compound & symmetry & functional & remark & result \\
\hline
PdS₂ monolayer supported on Td-MoTe₂ & - & ML-r2SCAN+rVV10 with HSE06 band edges & this method failed a lab check & electron barrier height 0.85 eV \\
junction between Y₀.₅Bi₀.₅Sc₀.₅In₀.₅O₃ and La₀.₅Bi₀.₅AlO₃, pseudomorphic on NaTaO₃(001) & - & an ML model of a dielectric-dependent hybrid with spin–orbit coupling & this method failed a lab check & band offset CBM(La₀.₅Bi₀.₅AlO₃) − CBM(Y₀.₅Bi₀.₅Sc₀.₅In₀.₅O₃) -0.80 eV \\
amorphous arsenic-antimony-selenium-sulfur (3 at.% As, 6 at.% Sb, 12 at.% Se and 79 at.% S) & - & ML-r2SCAN+D3 & a learned potential made the glass & energy of formation (E_form) 0.03 eV/atom \\
film of Cu₂ZnSnSe₄ (100) on MgF₂ (110) & - & ML-r2SCAN+rVV10 with HSE06 band edges & - & band offset VBM(Cu₂ZnSnSe₄) − VBM(MgF₂) 5.76 eV \\
Ta₂Si deposited on H-terminated diamond (100) & - & ML-r2SCAN with HSE06 band edges & this method failed a lab check & electron barrier height 4.86 eV \\
a-Zr₃₅.₈La₁.₅O₄₀.₈N₂₂ & - & ML-r2SCAN+rVV10 & a learned potential made the glass & elastic modulus 145 GPa \\
ReB₂ deposited on Ge (100) & - & ML-r²SCAN & - & specific interfacial energy 2.70 J/m² \\
Ti3Si2Ge & Pnma & ML-r2SCAN, quasi-harmonic to first order & - & direction-averaged linear expansion coefficient α_L(300 K) computed with the r2SCAN functional 9.0 ppm/K \\